- P4H8N2O3 (P21/c), neutral H vacancy, H-rich: ML-r2SCAN+rVV10 unrelaxed E_form 2.05 eV
- Ba4Ca12CuPd3N4 (P3): ML-r2SCAN+rVV10 crystal density 3.50 g/cm³
- Mo3Rh20B6 (Fm-3m): ML-PBEsol crystal density 11.2 g/cm³
- K2TiO2Se (Cmcm): ML-r2SCAN+rVV10 energy separation between the two highest valence bands 0.192 eV